Rough figures, taken from calculations and perturbed at random.

Turning to the aluminum–gallium complex (Al_Zn–Ga_Zn) in monoclinic IGZO (P2/m, No. 10, long-range-ordered alloy), the approximate HSE06 binding energy Eb for neutral defects (positive means attraction) amounts to about -0.75 eV.
Based on approximate r2SCAN+rVV10 with HSE06 band edges, the Schottky barrier Φp for C2/m CuAl(10-1) on Cm B4C(010) (remark: this method failed a lab check: a barrier's change between two metals on one substrate) is estimated at about 1.80 eV.
The impurity segregation energy from the bulk obtained with approximate r2SCAN (VASP, relaxed) for the S-for-Si substitution at plane 2, site 1 (4-fold coordinated by Si) in a-Ti0.50Si0.50-on-Si contact sample 17 is about -1.51 eV.
Note that the approximate HSE06 E_seg (from bulk Ge) for Na_i at the Ge/Si0.25Ge0.75(001) heterointerface (1.59·10¹⁴ at./cm²) (remark: the alloy is an ordered stand-in) is 0.05 eV.
